Machine-learning estimates for materials that may not exist (not first-principles results)

Compound	Theory	Remark	Result
In0.625Al0.375As/In0.3125Al0.6875As0.375Sb0.625 on In0.375Ga0.625As(001)	ML-HSE06 with spin–orbit coupling	this method failed a lab check	band offset VBM(In0.625Al0.375As) − VBM(In0.3125Al0.6875As0.375Sb0.625) -0.59 eV
InP/Zn0.75Cd0.25S0.4375Te0.5625 heterostructure, pseudomorphic on InP(001)	ML-HSE06 with spin–orbit coupling	this method failed a lab check	band offset VBM(InP) − VBM(Zn0.75Cd0.25S0.4375Te0.5625) -0.12 eV